Read every value below as a machine-learned estimate of what the stated method would give, not as a calculation or measurement. Some random noise has been added.

In ML-predicted r2SCAN, the segregation energy (negative when the best interface site is more stable than a site inside the semiconductor) associated with Au at an interstitial site located at the Si (110)/Ru boundary (remark: an idealized interface) is -2.6 eV.
The ML-predicted HSE06 result for the binding energy (positive if they attract) (between neutral defects) of the silver-gold pair (Ag_Ge–Au_Ge) in diamond-cubic Ge (Fd-3m) is 0.3 eV.
Entry for an overlayer of Nb (110) on B-terminated Ta₂B (001) (CuAl2 type) with C at an areal density of 13.5 nm^-2 at the buried interface (remark: this method has passed no lab check, and failed one on pairs that react): ML-predicted r2SCAN+rVV10 relaxed work of separation = 3.7 J/m2.
Property: relaxed work of separation (cost per unit area of detaching the film, with the impurity on the more favourable face); system: the Ta (110)-on-Pd₂Si (101̄1) (Fe2P type) interface carrying 8.2 atoms of H per square nanometre (remark: this method has passed no lab check, and failed one on pairs that react); ML-predicted r2SCAN+rVV10 value: about 2.6 J/m2.
For a system consisting of Br on O's site next to Ti on Be's site in wurtzite BeO (P63mc), the ML-predicted HSE06 complex binding energy (neutral defects, > 0 is attractive) is -1.5 eV.
The entry for the Zn_Si substitutional defect at the junction of Ni₃B (relaxed from COD 8102955) and Si (110) (remark: an idealized interface) records the ML-predicted r2SCAN bulk-to-interface segregation energy as -2.49 eV.
The short answer is that the ML-predicted r2SCAN segregation energy per dopant atom for Mo at an interstitial site placed at the Sc₂O₃-on-Si₃Ge (001) interface (remark: an idealized interface; a learned potential made the glass) is 0.2 eV.
Our ML-predicted r2SCAN estimate of the segregation energy for an extra Co atom between lattice sites at the boundary between Si (110) and a film of Cu₃Se₂ (remark: an idealized interface) is about -1.6 eV.
In the ML-predicted r2SCAN+rVV10 description of the interface between NiAl (110) and TiO2-terminated SrTiO₃ (001) (cubic perovskite type) containing a sheet density of 1.3e15 Cl atoms per cm² (remark: this method failed a lab check: a work of adhesion's change between two substrates), the relaxed adhesion energy (work per area to split the interface, minimized over which surface keeps the impurity) is 0.4 J/m2.
